Machine-learning estimates, not calculations

| crystal | space group | case | functional | result |
|---|---|---|---|---|
| wurtzite aluminum nitride | P6$_3$mc | Li-W pair (Li$_\text{Al}$–W$_\text{Al}$) | surrogate HSE | binding energy (positive if they attract) (Fermi level at mid-gap) 1.95 eV |
| wurtzite zinc oxide | P6$_3$mc | Ba-Ni pair (Ba$_\text{Zn}$–Ni$_\text{i}$) | ML-estimated HSE | binding energy (positive if they attract) (between neutral defects) 0.09 eV |
| beta-gallium(III) oxide | - | Hf-C pair (Hf$_\text{Ga}$–C$_\text{i}$) | estimated HSE | binding energy (positive if they attract) (Hf_Ga(+1) + C_i(+1) → Hf_Ga–C_i(+2)) -0.48 eV |
| h-BN | P63/mmc | interstitial K next to interstitial O | ML-predicted HSE | binding energy (positive if they attract) (between neutral defects) 3.69 eV |